Calculated results with some random noise added

{"compound": "monoclinic HfO2", "system": "fluorine–sulfur defect pair (F_i–S_O)", "method": "approximate HSE", "remark": "S_O–F_i(+3) can rearrange into a lower defect; S_O–F_i can rearrange into a lower defect; the host may rearrange around S_O–F_i(+3)", "transition level above valence band (+3/+2) [eV]": 1.89}
{"compound": "α-Al2O3", "space_group": "R-3c", "system": "titanium–carbon defect pair (Ti_Al–C_Al)", "method": "approximate HSE", "remark": "C_Al–Ti_Al(-3) has rearranged away from the named sites; C_Al–Ti_Al(-4) has rearranged away from the named sites; the host may rearrange around C_Al–Ti_Al(-4)", "transition level above valence band (-3/-4) [eV]": 6.03}